ML-r2SCAN with HSE06's shift gives amorphous Al0.84Ca0.16O1.42 (remark: a learned potential made the glass; this method failed a lab check) an estimated Tauc optical gap of 5.5 eV.
ML-r2SCAN with HSE06's shift predicts that amorphous Ti0.44Ge0.28Si0.24Sr0.04O1.96 (remark: a learned potential made the glass; this method failed a lab check) has an estimated Tauc optical gap of 4.5 eV.
ML-r2SCAN with HSE06's shift gives amorphous Ta94Y6 oxide (remark: a learned potential made the glass; this method failed a lab check) an estimated Tauc optical gap of 4.7 eV.
ML-r2SCAN with HSE06's shift predicts that amorphous lutetium hafnium oxynitride (Hf/(Lu+Hf) = 0.32, N/(N+O) = 0.5) (remark: a learned potential made the glass; this method failed a lab check) has an estimated Tauc optical gap of 3.2 eV.